Surrogate-model predictions

Task: estimate the estimated HSE06 result for the P_Zr-Co_i pair in baddeleyite (ZrO2) (remark: shallow levels aren't counted).
Answer: transition level above valence band (+2/+1) 3.67 eV

Q: What does surrogate HSE06 give for the S_N-Y_Si complex in Si2N2O [Cmc21] (remark: shallow levels aren't counted)?
A: The ε(+2/+1) − E_V is 0.02 eV.

Q: What does ML-predicted HSE06 give for the Ba_Ga-Be_Ga complex in zinc-blende GaP [F-43m] (remark: shallow levels aren't counted)?
A: The E(+1/0) − E_VBM is 0 eV.

Q: What does ML-HSE06 give for one Ca atom in place of a host Zn atom paired with a single Be interstitial at nearest-neighbour distance in zinc-blende ZnS [F-43m] (remark: shallow levels aren't counted)?
A: The transition level for +2/0 relative to the VBM is 2.53 eV.

Task: estimate the ML-HSE06 result for a complex of one In atom in place of a host La atom and Zn substituting for Al at nearest-neighbour separation in rhombohedral LaAlO3 (remark: shallow levels aren't counted).
Answer: transition level above valence band (+1/0) 0.51 eV

Q: What does ML-estimated HSE06 give for a beryllium atom at an interstitial site beside a niobium atom occupying a hafnium site in polar orthorhombic HfO2 (remark: shallow levels aren't counted)?
A: The +1/-1 ionization level above the VBM is 4.55 eV.

Q: What does ML-estimated HSE06 give for a nearest-neighbor pair of hafnium substituting for gallium and barium on the gallium site in β-Ga2O3 (remark: shallow levels aren't counted)?
A: The transition level above valence band (+1/0) is 0.94 eV.

Task: estimate the ML-predicted HSE06 result for N at an O site beside Cd in place of one Sc atom in cubic Sc2O3 (remark: shallow levels aren't counted).
Answer: transition level above valence band (0/-1) 2.33 eV

Q: What does surrogate HSE06 give for a nearest-neighbor pair of a F atom at an interstitial site and a Co interstitial in zinc-blende SiGe (an ordered alloy) (remark: shallow levels aren't counted)?
A: The transition level above valence band (+2/0) is 0.05 eV.

Q: What does ML-predicted HSE06 give for a complex of the N-on-Ga substitution and substitutional Al on the Ga site at nearest-neighbour separation in wurtzite GaN (remark: shallow levels aren't counted)?
A: The (0/-1) level measured from the valence band maximum is 2.66 eV.

Q: What does surrogate HSE06 give for a nearest-neighbor pair of a Mn interstitial and Ag at a Hf site in zircon-type HfSiO4 (remark: shallow levels aren't counted)?
A: The +3/+2 level relative to the VBM is 0.93 eV.

Q: What does ML-estimated HSE06 give for interstitial N next to interstitial Ni in wurtzite AlN (remark: shallow levels aren't counted)?
A: The +2/+1 charge-state transition energy above the VBM is 1.01 eV.